Approximate values from a learned model for materials that may not exist (not calculations):

[ML-r²SCAN] NaPrSb (space group P63/mmc), (10-13) surface: vacuum work function = 2.6 eV
[ML-r²SCAN+rVV10] Al(001) on Ta2B(101) (CuAl2 structure) (remark: this method failed a lab check): work of separation (WoS) = 3.8 J/m2
[ML-r²SCAN+rVV10 with HSE06 band edges] hexagonal zinc indium sulfide (space group P3m1, no. 156), Co dopant on an In site (CoIn), Δμ at the growth limit of lowest defect ΔH_f (remark: further charges may be stable): ΔH_f (E_F = E_VBM + E_g/2) = 0.5 eV
[ML-r²SCAN with HSE06 band edges] Pd5B2 on BeTe(110) (remark: this method failed a lab check): n-SBH = 1.7 eV